To the reader: each result here is what a machine-learned model estimates the named functional would give, not a calculation or measurement. Some random noise has been added.

The entry for the TiN(001)-on-quartz-type SiO2(0001) interface carrying 11.7 atoms of Cl per square nanometre (remark: not checked against measurements) records the ML-estimated r2SCAN work of separation as about 0.11 J/m2.
Q: What is the ML-estimated r2SCAN work of adhesion (energy per area to part the interface into relaxed surfaces, leaving the impurity where the energy is lower) for La(111)/Al-ended 312 MAX-type Ti3AlC2(0001) with 3.8e14 atoms/cm² of O between film and substrate (remark: not checked against measurements)? A: 1.5 J/m².
Note that the ML-estimated r2SCAN+rVV10 relaxed work of separation (cost per unit area of detaching the film, with the impurity on the more favourable face) for IrO2(100) (rutile structure) covered first with 0.17 ML of B and then with AgMg(110) (remark: this method has passed no lab check, and failed one on pairs that react) is 3.9 J/m2.
The ML-estimated r2SCAN prediction for the film-substrate work of separation (including relaxation, with the impurity remaining on the surface where it is more stable) of an overlayer of Cu(111) on AlF3(01-12) (rhombohedral trifluoride structure) with P impurities at 1.1e15 cm⁻² at the buried interface (remark: not checked against measurements) is 0.0 J/m2.
For the Ru(0001)/CdF2(111) (fluorite structure) stack with F impurities at 1.3e15 cm⁻² between the layers (remark: this method failed a lab check: a work of adhesion's change between two substrates), the relaxed work of adhesion at the ML-estimated r2SCAN+rVV10 level of theory is 0.5 J/m2.
The ML-estimated r2SCAN value of the relaxed work of separation for In(101) in contact with orthorhombic perovskite-type LaGaO3(120) across an interface containing a sheet density of 1.3e15 B atoms per cm² (remark: not checked against measurements) is about 0.6 J/m².
Based on ML-estimated r2SCAN+rVV10, the interfacial work of separation for the Au(111)/Co2Si-type Ni2Si(210) interface with Cl at an areal density of 5.6 nm^-2 (remark: this method has passed no lab check, and failed one on pairs that react) is estimated at 0.54 J/m2.
ML-estimated r2SCAN work of separation after relaxation for an interface holding 5.6e14 Cl atoms per square centimetre between TiN(001) and RuSi(110) (caesium chloride structure) (remark: not checked against measurements): 0.46 J/m2.
For the Ru(0001)-on-rock salt-type MgO(110) interface carrying H at 12.9 atoms per nm² (remark: this method failed a lab check: a work of adhesion's change between two substrates), the relaxed work of separation (impurity left on the energetically preferred surface) at the ML-estimated r2SCAN+rVV10 level of theory is 1.7 J/m2.
The predicted relaxed adhesion energy (work per area to split the interface, minimized over which surface keeps the impurity) for ZrO2(-111) (baddeleyite structure) coated with Bi(0001), with 0.71 ML of S at the boundary (remark: this method failed a lab check: a work of adhesion's change between two substrates), using ML-estimated r2SCAN+rVV10, is about 0.49 J/m².
ML-estimated r2SCAN predicts the relaxed work of separation (impurity left on the energetically preferred surface) for the Au(111)/TiO2-ended cubic perovskite-type SrTiO3(001) interface with F at a coverage of 3/4 ML (remark: not checked against measurements) to be about 1.20 J/m².
For the work of separation (relaxed separated slabs minus the joined interface, per unit area, with the impurity on its preferred side) for Ti-ended PbTiO3(100) (tetragonal perovskite structure) covered first with C at a coverage of 1/2 ML and then with Co(0001) (remark: not checked against measurements), the ML-estimated r2SCAN value is 0.8 J/m².
Using ML-estimated r2SCAN+rVV10, we find that the interfacial work of separation for a layer of Ru(0001) on a substrate of rock salt-type NbC(001) with 1.4e15 Cl atoms per square centimetre sandwiched between them (remark: this method has passed no lab check, and failed one on pairs that react) is 2.0 J/m2.
Within the ML-estimated r2SCAN+rVV10 approximation, the work of adhesion (energy per area to part the interface into relaxed surfaces, leaving the impurity where the energy is lower) for the interface between Cu(111) and Sr-ended cubic perovskite-type SrMoO3(001) containing 12.7 B atoms per square nanometre (remark: this method has passed no lab check, and failed one on pairs that react) takes the value about 1.8 J/m2.
Based on ML-estimated r2SCAN+rVV10, the relaxed work of separation for molybdenum disilicide-type MoSi2(001) coated with NiAl(110), with H impurities at 4.9e14 cm⁻² at the boundary (remark: this method has passed no lab check, and failed one on pairs that react) is estimated at 2.2 J/m2.
